Mg₀.₅Cd₀.₅Se/Ga₀.₃₇₅In₀.₆₂₅As heterostructure, strained to InP (001) by ML-HSE06 with spin–orbit coupling (remark: this method failed a lab check) => valence-band offset (Cd₀.₅Mg₀.₅Se minus In₀.₆₂₅Ga₀.₃₇₅As) -1.24 eV
Zn₀.₈₁₂₅Mg₀.₁₈₇₅O/GaN heterostructure, strained to Mg₀.₁₈₇₅Zn₀.₈₁₂₅O (101̄0) by ML-HSE06 with spin–orbit coupling (remark: this method failed a lab check) => valence-band offset (Mg₀.₁₈₇₅Zn₀.₈₁₂₅O minus GaN) -0.15 eV
In₀.₁₈₇₅Al₀.₁₂₅Ga₀.₆₈₇₅As/In₀.₅Al₀.₁₂₅Ga₀.₃₇₅As heterostructure, strained to InP (001) by ML-HSE06 with spin–orbit coupling (remark: this method failed a lab check) => valence-band offset (In₀.₁₈₇₅Al₀.₁₂₅Ga₀.₆₈₇₅As minus In₀.₅Al₀.₁₂₅Ga₀.₃₇₅As) 0.11 eV
In₀.₆₂₅Al₀.₃₇₅As₀.₉₃₇₅Sb₀.₀₆₂₅/Ge heterostructure, strained to InP (110) by ML-HSE06 with spin–orbit coupling (remark: this method failed a lab check) => valence-band offset (In₀.₆₂₅Al₀.₃₇₅As₀.₉₃₇₅Sb₀.₀₆₂₅ minus Ge) -0.67 eV